Surrogate-model predictions

Crystal & Method & Remark & Interfacial work of separation [J m⁻²] \\
\hline
zircon-type GdVO$_{4}$(100)/cubic Li$_{2}$AgSb(110) & ML-estimated r2SCAN+rVV10 & - & 1.28 \\
trigonal MgAl$_{2}$C$_{2}$(0001)/rhombohedral La$_{4}$Ti$_{3}$O$_{12}$(0001) & ML-estimated r2SCAN+rVV10 & - & 1.68 \\
hexagonal MoC(10-11)/B2 TbMg(100) & ML-estimated r2SCAN+rVV10 & - & 3.42 \\
B2 HoRh(110)/orthorhombic BaZnF$_{4}$(010) & ML-estimated r2SCAN+rVV10 & this method failed a lab check: work of separation & 1.06 \\
tetragonal Zr$_{9}$S$_{2}$(101)/rhombohedral LiPb(11-20) & ML-estimated r2SCAN+rVV10 & - & 2.13 \\
cubic NbN(100)/tetragonal CdZnTe$_{2}$(100) [zincblende (110)] & ML-estimated r2SCAN+rVV10 & this method failed a lab check: work of separation & 0.69 \\
hcp Lu(10-11)/fcc Pt(100) & ML-estimated r2SCAN+rVV10 & - & 6.03 \\
F-43m InP(110) on Fd-3m C(111) & ML-estimated r2SCAN+rVV10 & - & 2.21 \\
triclinic Nb$_{2}$Se$_{9}$(001)/cubic ZnSe(110) & ML-estimated r2SCAN+rVV10 & - & 0.3 \\
P63/mmc Ti2AlC(0001) on I4/mmm Ba2HfS4(001) & ML-estimated r2SCAN+rVV10 & this method failed a lab check: work of separation & 1.76 \\
CuPd(110) on Sr2TiO4(001) (K2NiF4 structure) & ML-estimated r2SCAN+rVV10 & this method failed a lab check: a work of adhesion's change between two substrates & 1.07 \\
monoclinic ZrTe$_{3}$(001)/cubic LaPb$_{3}$(110) & ML-estimated r2SCAN+rVV10 & - & 0.91 \\
cubic RhSi(110)/tetragonal BAsO$_{4}$(100) & ML-estimated r2SCAN+rVV10 & this method failed a lab check: work of separation & 1.15 \\
Fm-3m K2PdCl6(111) on Pbam Ca2SnO4(010) & ML-estimated r2SCAN+rVV10 & - & 0.87 \\
orthorhombic Nb$_{2}$C(201)/413 MAX phase AlTi$_{4}$N$_{3}$(0001) & ML-estimated r2SCAN+rVV10 & - & 4.63 \\
tetragonal TaP(103)/tetragonal ZnF$_{2}$(100) & ML-estimated r2SCAN+rVV10 & this method failed a lab check: work of separation & 0.98 \\
Pm-3n Nb3Sn(110) on Im-3m Na(110) & ML-estimated r2SCAN+rVV10 & - & 1.23 \\
Pm-3m CuAu3(110) on C2/m Ga2O3(100) & ML-estimated r2SCAN+rVV10 & this method failed a lab check: work of separation & 0.91 \\
monoclinic Co$_{2}$Al$_{9}$(101)/loellingite FeAs$_{2}$(001) & ML-estimated r2SCAN+rVV10 & this method failed a lab check: work of separation & 2.75 \\
I4/mmm La2BiO2(103) on I4/mcm Pt3Ge(211) & ML-estimated r2SCAN+rVV10 & - & 1.8 \\
orthorhombic CuTe(001)/orthorhombic YSi(010) & ML-estimated r2SCAN+rVV10 & - & 1.3 \\
orthorhombic RuB$_{2}$(100)/α-Al(111) & ML-estimated r2SCAN+rVV10 & - & 2.87 \\
I-42d AgAlSe2(110) on Fm-3m Mg2Sn(111) & ML-estimated r2SCAN+rVV10 & - & 0.68 \\
Fe(110) on TeO2(101) (paratellurite structure) & ML-estimated r2SCAN+rVV10 & this method failed a lab check: a work of adhesion's change between two substrates & 1.8 \\